Estimated by a model fitted to DFT

Q: What does ML-HSE06 give for the Ag_Hf-C_O pair in ferroelectric orthorhombic HfO2 (remark: shallow levels aren't counted)?
A: The ε(+5/+3) referenced to the valence band edge is 1.09 eV.